ML estimates for known or invented materials

With ML-r²SCAN, we obtain for V on top of HfSiO4, interfacial oxygen 7 nm⁻² (remark: a learned potential made the glass) a unrelaxed work of separation of 1.52 J/m².

With ML-r²SCAN, we obtain for AuLu on top of HfO2, interfacial oxygen 7 nm⁻² (remark: a learned potential made the glass) a unrelaxed work of separation of 4.24 J/m².

Calculations on largely disordered MgZn on amorphous HfO2 with ML-r²SCAN (remark: a learned potential made the glass) yield a unrelaxed work of separation of 2.31 J/m².

With ML-r²SCAN, we obtain for crystalline Mo3HfN4 on top of HfSiO4 (remark: a learned potential made the glass) a unrelaxed work of separation of 1.41 J/m².

With ML-r²SCAN, we obtain for Ti3Al on top of HfSiO4 (remark: a learned potential made the glass) a unrelaxed work of separation of 2.46 J/m².

Calculations on VRu on top of Al2O3, interfacial oxygen 4.5 nm⁻² with ML-r²SCAN (remark: a learned potential made the glass) yield a unrelaxed work of separation of 2.33 J/m².

Calculations on crystalline Mo3ScN4 on top of Al2O3, interfacial oxygen 2 nm⁻² with ML-r²SCAN (remark: a learned potential made the glass) yield a unrelaxed work of separation of 2.79 J/m².

With ML-r²SCAN, we obtain for Zn3Ba on top of SiO2 (remark: a learned potential made the glass) a unrelaxed work of separation of 1.60 J/m².